Surrogate-model predictions

1. hexagonal YCu₅(0001)/orthorhombic Ru₄Si₃(010) stack: ML-r2SCAN+rVV10 work of separation 3.62 J/m²
2. bcc Li(111)/rhombohedral Y₆WO₁₂(10-11) stack: ML-r2SCAN+rVV10 (remark: this method failed a lab check: work of separation) work of separation 1.99 J/m²
3. Fm-3m Au(111) on Fd-3m PrMg2(111): ML-r2SCAN+rVV10 work of separation 2.75 J/m²
4. Cmcm LaRh(010) on I4/mcm Cr5B3(112): ML-r2SCAN+rVV10 work of separation 2.74 J/m²
5. fcc Al(111)/A-type Nd₂O₃(0001) stack: ML-r2SCAN+rVV10 (remark: this method failed a lab check: work of separation) work of separation 1.01 J/m²
6. P63/mmc Ta2GaC(0001) on Pna21 CdP2(100): ML-r2SCAN+rVV10 (remark: this method failed a lab check: work of separation) work of separation 2.46 J/m²
7. R-3m PtCoO2(11-20) on Fm-3m Pd(100): ML-r2SCAN+rVV10 work of separation 2.58 J/m²
8. orthorhombic SrRuO₃(100)/cubic Co₂MnSi(110) stack: ML-r2SCAN+rVV10 work of separation 2.55 J/m²
9. cubic TiRu(110)/tetragonal Ti₃Ge(110) stack: ML-r2SCAN+rVV10 work of separation 3.76 J/m²
10. hexagonal WC(10-10)/hexagonal YCuO₂(11-20) stack: ML-r2SCAN+rVV10 (remark: this method failed a lab check: work of separation) work of separation 1.47 J/m²
11. tetragonal WSi₂(110)/cubic LaRu₂(100) stack: ML-r2SCAN+rVV10 work of separation 3.6 J/m²
12. tetragonal CoSn₂(100)/cubic BeS(110) stack: ML-r2SCAN+rVV10 (remark: this method failed a lab check: work of separation) work of separation 0.37 J/m²
13. tetragonal Hf₃Te₂(001)/cubic Ca(100) stack: ML-r2SCAN+rVV10 work of separation 1 J/m²
14. fcc Rh(110)/cubic Nb₃Pt(110) stack: ML-r2SCAN+rVV10 work of separation 6.52 J/m²
15. Pnma SrZrO3(010) on P4/nmm PbBrF(001): ML-r2SCAN+rVV10 work of separation 0.53 J/m²
16. tetragonal TiAl(101)/monoclinic ScNbO₄(110) stack: ML-r2SCAN+rVV10 (remark: this method failed a lab check: work of separation) work of separation 1.6 J/m²
17. I4/m Zr5Te4(100) on I4/mmm WSi2(001): ML-r2SCAN+rVV10 work of separation 1.14 J/m²
18. CuZn(110)/C-terminated WC(0001) (tungsten carbide type) interface: ML-r2SCAN+rVV10 (remark: this method has passed no lab check, and failed one on pairs that react) work of separation 4.02 J/m²
19. α-Ti₃SiC₂(0001)/orthorhombic ScGe(001) stack: ML-r2SCAN+rVV10 work of separation 3.06 J/m²
20. P4/mmm TiAlN2(001) [rock salt (100)] on Fm-3m KI(110): ML-r2SCAN+rVV10 (remark: this method failed a lab check: work of separation) work of separation 0.4 J/m²
21. cubic LaSb(100)/trigonal Rb₂PtC₂(10-10) stack: ML-r2SCAN+rVV10 (remark: this method failed a lab check: work of separation) work of separation 0.26 J/m²
22. Pnma Cr3C2(001) on I41md NbAs(103): ML-r2SCAN+rVV10 work of separation 3.36 J/m²
23. tetragonal Mo₅Si₃(100)/orthorhombic ScSi(001) stack: ML-r2SCAN+rVV10 work of separation 3.13 J/m²
24. tetragonal NbAs(103)/orthorhombic Sr₂PdO₃(001) stack: ML-r2SCAN+rVV10 (remark: this method failed a lab check: work of separation) work of separation 0.66 J/m²